ML estimates for materials that may not exist (not first-principles results).

Compound & Symmetry & Theory & Result \\
\hline
LiAlSn2F12 & R-3 & ML-r²SCAN & r2SCAN-calculated ε$_{inf}$ 2.10 \\
Fe4 Ga8 O24 Sn3 & Aem2 & ML-HSE & ion-clamped dielectric constant 3.86 \\
Lu1 O3 Zr1 & C2 & ML-r²SCAN & ion-clamped dielectric constant 6.92 \\
Fe1 Mo1 O7 Ra3 & I4mm & ML-r²SCAN+U and PBEsol+U & ion-clamped dielectric constant 5.65 \\
Rb2PdF6 & P-3m1 & ML-HSE & ion-clamped dielectric constant 2.39 \\
NiGa2MoO6 & Imm2 & ML-HSE & ion-clamped dielectric constant 4.55 \\
SmZnTe2SO9 & P21/m & ML-r²SCAN+U and PBEsol+U & ion-clamped dielectric constant 3.98 \\
As1 Cd1 In1 Te1 & Cm & ML-r²SCAN & r2SCAN-calculated ε$_{inf}$ 10.4 \\
S5 Sn1 Sr2 Te1 & P2$_1$3 & ML-HSEsol & ion-clamped dielectric constant 6.25 \\
Co1 Mn1 Nd2 O6 & C2/m & ML-r²SCAN+U and HSE06 & ion-clamped dielectric constant 5.69 \\
Fr2 Ge1 P2 & Ibam & ML-r²SCAN and r²SCAN+rVV10 & ion-clamped dielectric constant 5.73 \\
silver orthogermanate (Ag$_4$GeO$_4$) & P4$_2$/n & ML-HSE & ion-clamped dielectric constant 4.83 \\
B1 Fe1 H12 O12 V6 & R$\bar{3}$ & ML-r²SCAN+rVV10 and HSE06 & ion-clamped dielectric constant 4.25 \\
O4 Ru2 Sr1 & C2/m & ML-r²SCAN & r2SCAN-calculated ε$_{inf}$ 9.0 \\
Bi1 Na4 S8 Sc3 & R$\bar{3}$m & ML-r²SCAN+rVV10 and PBEsol+U & ion-clamped dielectric constant 6.69 \\
RaSrMnTeO3 & P21/m & ML-r²SCAN and HSE06 & ion-clamped dielectric constant 4.68 \\